Surrogate-model predictions

Calculations on cubic SiC2N4 (111)/rhombohedral CaSnO3 (0001) with ML-r2SCAN+rVV10 yield a work of separation of 1.4 J/m².
With ML-r2SCAN+rVV10, we obtain for cubic LaS (100)/cubic BeTe (100) (remark: this method failed a lab check: work of separation) a work of separation of 1.3 J/m².
With ML-r2SCAN+rVV10, we obtain for hexagonal La10Si8O3 (10-10)/hexagonal ZrTe (10-11) a work of separation of 1.8 J/m².
Calculations on tetragonal Pd4S (001)/cubic Ge (110) with ML-r2SCAN+rVV10 (remark: this method failed a lab check: work of separation) yield a work of separation of 3.3 J/m².